Machine-learning estimates, not calculations

estimated r2SCAN+rVV10 predicts that cubic SrHg (100) deposited on hexagonal BaAgP (10-10) (remark: this method failed a lab check: work of separation) has a work of separation of 1.03 J/m². estimated r2SCAN+rVV10 predicts that P42/mnm V8N(110) on Cmcm ZrGe2(010) has a work of separation of 4.2 J/m². estimated r2SCAN+rVV10 gives I4/mmm HfH2(101) on Fddd TiGe2(111) a work of separation of 2.03 J/m². estimated r2SCAN+rVV10 predicts that Fm-3m NdSb(100) on I41/amd HfSiO4(110) (remark: this method failed a lab check: work of separation) has a work of separation of 0.69 J/m².